Ge impurity in Pd at T = 750 K / ML-r²SCAN / free energy of grain boundary segregation -0.59 eV
Mn solute in hcp Co at 400 K / ML-r²SCAN / free energy of grain boundary segregation -0.23 eV
Mg in Ag at 400 K / ML-r²SCAN / free energy of grain boundary segregation -0.16 eV
K impurity in Ti at T = 750 K / ML-r²SCAN / free energy of grain boundary segregation -0.49 eV
Te impurity in Al at T = 400 K / ML-r²SCAN / free energy of grain boundary segregation -1.10 eV
As impurity in Ru at T = 400 K / ML-r²SCAN / free energy of grain boundary segregation -0.98 eV
Br impurity in Ag at T = 600 K / ML-r²SCAN / free energy of grain boundary segregation -0.53 eV
As impurity in Ti at T = 550 K / ML-r²SCAN / free energy of grain boundary segregation -0.47 eV
O impurity in Co at T = 600 K / ML-r²SCAN / free energy of grain boundary segregation -1.03 eV
Zn impurity in Al at T = 800 K / ML-r²SCAN / free energy of grain boundary segregation -0.16 eV
Tc impurity in Ru at T = 700 K / ML-r²SCAN / free energy of grain boundary segregation -0.09 eV
Pd in Ir at 550 K / ML-r²SCAN / free energy of grain boundary segregation -0.34 eV
F in Cu at 700 K / ML-r²SCAN / free energy of grain boundary segregation -0.92 eV
Ge in Co at 750 K / ML-r²SCAN / free energy of grain boundary segregation -0.32 eV
Sr in Ti at 700 K / ML-r²SCAN / free energy of grain boundary segregation -0.48 eV
As impurity in Ni at T = 700 K / ML-r²SCAN / free energy of grain boundary segregation -0.62 eV